# Approximate values from a learned model for real and hypothetical materials (not simulated directly)

At the ML model of the study of adsorption in HSE06+D4 (starting from r2SCAN's structures) level, the rhombohedral Ga2Ag3 (0001) surface in R-3m shows a H adsorption energy (HSE06+D4) of 0.36 eV.
According to ML-BEEF-vdW, on RPBE's structures, the hexagonal SmCuPb (10-12) surface in P6_3mc has an adsorption energy ΔE_Cl calculated with the BEEF-vdW functional of -2.72 eV.
At the ML model of the study of adsorption in HSE06+D4 (starting from r2SCAN's structures) level, the orthorhombic Hf3GaNi4Au (100) surface in Cmm2 shows a NH3 adsorption energy (HSE06+D4) of -1.43 eV.
At the ML-RPBE level, the tetragonal Li2Al2V8Fe3Sn5 (101) surface in P4_2/mmc shows an adsorption energy of CO calculated with the RPBE functional of -1.99 eV.
At the ML-DFT (r2SCAN) level, the (010) surface of Sr2PdV2 in Immm shows a H adsorption energy (r2SCAN) of -0.76 eV.
According to ML-RPBE, the hexagonal Ti4AlC2S (0001) surface in P-6m2 has a DFT (RPBE) adsorption energy for H* of -1.12 eV.
According to an ML model of the study of adsorption in HSE06 (starting from r2SCAN's structures), the (111) surface of LaOsP in P4/nmm has a hybrid-DFT (HSE06) adsorption energy for *H of -1.06 eV.
At the ML-RPBE level, the (112) surface of Tb4Pd3Cu in P4/mmm shows a DFT (RPBE) adsorption energy for N* of -0.87 eV.